Learned estimates of DFT results for possibly hypothetical materials (not simulated directly):

[ML-DFT (r2SCAN)] Au3 Ru1 Sr2 in Fmmm: luminous transmittance of a 10 nm thick film = 30.4 %
[ML-DFT (r2SCAN)] Pt4Zn3Sb in I4/mmm: luminous transmittance of a 10 nm thick film = 29.0 %
[ML-DFT (r2SCAN)] Ga2 In1 Pd8 Sc2 in C2/m: luminous transmittance of a 10 nm thick film = 26.9 %
[ML-DFT (r2SCAN)] K2 Te7 Ti3 in C2/m: luminous transmittance of a 10 nm thick film = 50.4 %
[ML-DFT (r2SCAN)] Ni1 Si1 Y1 in Pnma: luminous transmittance of a 10 nm thick film = 30.7 %
[ML-DFT (r2SCAN)] As2 Ge2 Mg3 Pd4 Rh1 Si2 in Pmm2: luminous transmittance of a 10 nm thick film = 29.3 %
[ML-DFT (r2SCAN)] Ni1 Rh1 Sn6 in C2/m: luminous transmittance of a 10 nm thick film = 16.3 %
[ML-DFT (r2SCAN)] Ag5 Cu4 F18 in Im3̄: luminous transmittance of a 10 nm thick film = 79.3 %
[ML-DFT (r2SCAN)] Au3 Ca2 P1 in Pmm2: luminous transmittance of a 10 nm thick film = 41.8 %
[ML-DFT (r2SCAN)] Fe12 Na1 Nb3 Tl1 V3 in F4̄3m: luminous transmittance of a 10 nm thick film = 17.1 %
[ML-DFT (r2SCAN)] Lu6 O5 in P1: luminous transmittance of a 10 nm thick film = 43.0 %
[ML-DFT (r2SCAN)] Co2 Ga17 Rh3 Ti1 in P4̄3m: luminous transmittance of a 10 nm thick film = 17.5 %
[ML-DFT (r2SCAN)] C4 Y1 Zr4 in I4/m: luminous transmittance of a 10 nm thick film = 33.1 %
[ML-DFT (r2SCAN)] Cr2 S1 Sb3 Sc2 in C2/m: luminous transmittance of a 10 nm thick film = 27.6 %
[ML-DFT (r2SCAN)] Pd1 Pt1 Zr2 in Amm2: luminous transmittance of a 10 nm thick film = 26.6 %
[ML-DFT (r2SCAN)] RhNbV4 in F-43m: luminous transmittance of a 10 nm thick film = 11.2 %